# Properties predicted by machine learning for possibly hypothetical materials (not first-principles results)

formula & theory & remark & electron barrier from the first layer into the second [eV] \\
\hline
β-AlxIn1−xLuO3 (x = 0.75)/β-Al0.75In0.5Ga0.75O3 interface, (−201) orientation, at the in-plane lattice constant of β-Ga2O3 & an ML model of a dielectric-dependent hybrid + SOC & this method failed a lab check & -1.30 \\
KTaxSb1−xO3 (x = 0.5)/NaSbO3 interface, (001) orientation, at the in-plane lattice constant of NaSbO3 & an ML model of a dielectric-dependent hybrid + SOC & this method failed a lab check & -2.09 \\
PbHfO3/SrHfO3 on BaSnO3(001) & an ML model of a dielectric-dependent hybrid + SOC & this method failed a lab check & 1.77 \\
Sr0.5Pb0.5Zr0.75Ti0.25O3/LaLuO3 interface, (001) orientation, at the in-plane lattice constant of Ba0.5Sr0.5Hf0.25Sn0.75O3 & an ML model of a dielectric-dependent hybrid + SOC & this method failed a lab check & 2.79 \\
CaHfO3/PbSnO3 interface, (001) orientation, at the in-plane lattice constant of SrTiO3 & an ML model of a dielectric-dependent hybrid + SOC & this method failed a lab check & -2.71 \\
BaxSr1−xTiO3 (x = 0.5)/CaSnO3 interface, (001) orientation, at the in-plane lattice constant of KTaO3 & an ML model of a dielectric-dependent hybrid + SOC & this method failed a lab check & 0.53 \\
β-AlxIn1−xGaO3 (x = 0.5)/β-(AlxGa1−x)2O3 (x = 0.375) interface, (010) orientation, at the in-plane lattice constant of β-Al0.5In0.25Ga1.25O3 & an ML model of a dielectric-dependent hybrid + SOC & this method failed a lab check & 0.84 \\
β-Al0.75In0.25GaO3/β-Al1.5In0.5O3 on β-Ga2O3(001) & an ML model of a dielectric-dependent hybrid + SOC & this method failed a lab check & 0.37 \\
SrSnO3/CaZrxTi1−xO3 (x = 0.5) interface, (001) orientation, at the in-plane lattice constant of BaTiO3 & an ML model of a dielectric-dependent hybrid + SOC & this method failed a lab check & 0.75 \\
LaInO3/BaGeO3 on PrScO3(001) & an ML model of a dielectric-dependent hybrid + SOC & this method failed a lab check & -3.14 \\
β-(InxGa1−x)2O3 (x = 0.25)/β-Al0.5In0.25Ga1.25O3 interface, (010) orientation, at the in-plane lattice constant of β-Ga2O3 & an ML model of a dielectric-dependent hybrid + SOC & this method failed a lab check & 0.73 \\
PbSnO3/SrxPb1−xZrO3 (x = 0.5) interface, (001) orientation, at the in-plane lattice constant of LaScO3 & an ML model of a dielectric-dependent hybrid + SOC & this method failed a lab check & 1.54 \\
β-AlxIn1−xGaO3 (x = 0.75)/β-(AlxGa1−x)2O3 (x = 0.25) interface, (−201) orientation, at the in-plane lattice constant of β-Al1.25In0.25Ga0.5O3 & an ML model of a dielectric-dependent hybrid + SOC & this method failed a lab check & -0.17 \\
BiAlO3/KNbxSb1−xO3 (x = 0.5) interface, (001) orientation, at the in-plane lattice constant of YAl0.5Sc0.5O3 & an ML model of a dielectric-dependent hybrid + SOC & this method failed a lab check & 1.02 \\
PbZrxSn1−xO3 (x = 0.75)/LaInO3 interface, (001) orientation, at the in-plane lattice constant of YLuO3 & an ML model of a dielectric-dependent hybrid + SOC & this method failed a lab check & 1.11 \\
Sr0.5Pb0.5Zr0.75Ti0.25O3/BaZrO3 interface, (001) orientation, at the in-plane lattice constant of BaSnO3 & an ML model of a dielectric-dependent hybrid + SOC & this method failed a lab check & 0.62 \\
YAl0.25In0.75O3/BaZr0.5Sn0.5O3 on LaScO3(001) & an ML model of a dielectric-dependent hybrid + SOC & this method failed a lab check & 1.00 \\
β-AlGaO3/β-AlInxGa1−xO3 (x = 0.5) interface, (010) orientation, at the in-plane lattice constant of β-Al0.75In0.5Ga0.75O3 & an ML model of a dielectric-dependent hybrid + SOC & this method failed a lab check & -0.91 \\
KNbO3/LaInO3 on La0.5Y0.5ScO3(001) & an ML model of a dielectric-dependent hybrid + SOC & this method failed a lab check & 2.10 \\
PbHf0.5Sn0.5O3/Sr0.5Pb0.5GeO3 on LaAl0.25Sc0.75O3(001) & an ML model of a dielectric-dependent hybrid + SOC & this method failed a lab check & -1.91 \\
β-Al1.25In0.25Ga0.5O3/β-Al0.25Ga1.75O3 on β-Ga2O3(001) & an ML model of a dielectric-dependent hybrid + SOC & this method failed a lab check & -0.46 \\
AgSbO3/La0.5Bi0.5Al0.25Sc0.75O3 on Sr0.5Pb0.5ZrO3(001) & an ML model of a dielectric-dependent hybrid + SOC & this method failed a lab check & 2.77 \\
KTaO3/PbSnO3 interface, (001) orientation, at the in-plane lattice constant of SrSnO3 & an ML model of a dielectric-dependent hybrid + SOC & this method failed a lab check & -0.04 \\
SrxPb1−xTiO3 (x = 0.5)/K0.5Na0.5Ta0.25Nb0.75O3 interface, (001) orientation, at the in-plane lattice constant of NdScO3 & an ML model of a dielectric-dependent hybrid + SOC & this method failed a lab check & -0.40 \\
β-(AlxGa1−x)2O3 (x = 0.625)/β-AlxIn1−xGaO3 (x = 0.75) interface, (010) orientation, at the in-plane lattice constant of β-Al1.25In0.25Ga0.5O3 & an ML model of a dielectric-dependent hybrid + SOC & this method failed a lab check & -0.84 \\
BaTiO3/SrHfxTi1−xO3 (x = 0.5) interface, (001) orientation, at the in-plane lattice constant of SrTiO3 & an ML model of a dielectric-dependent hybrid + SOC & this method failed a lab check & 0.97 \\
β-Al0.25In0.25Ga1.5O3/β-Al1.25Ga0.75O3 on β-Al0.75Ga1.25O3(−201) & an ML model of a dielectric-dependent hybrid + SOC & this method failed a lab check & 1.00 \\
KTaO3/BaZrO3 interface, (001) orientation, at the in-plane lattice constant of SrTiO3 & an ML model of a dielectric-dependent hybrid + SOC & this method failed a lab check & 1.38 \\
SrSnO3/La0.5Bi0.5In0.5Lu0.5O3 interface, (001) orientation, at the in-plane lattice constant of SrTiO3 & an ML model of a dielectric-dependent hybrid + SOC & this method failed a lab check & 1.08 \\
β-(AlxGa1−x)2O3 (x = 0.75)/β-(AlxGa1−x)2O3 (x = 0.375) interface, (001) orientation, at the in-plane lattice constant of β-Ga2O3 & an ML model of a dielectric-dependent hybrid + SOC & this method failed a lab check & -0.64 \\
β-Al0.5Ga1.5O3/β-Al0.5In0.5GaO3 on β-Al0.75Ga1.25O3(001) & an ML model of a dielectric-dependent hybrid + SOC & this method failed a lab check & -0.51 \\
CaZrxSn1−xO3 (x = 0.75)/LaxY1−xScO3 (x = 0.5) interface, (001) orientation, at the in-plane lattice constant of LaAlO3 & an ML model of a dielectric-dependent hybrid + SOC & this method failed a lab check & 0.45 \\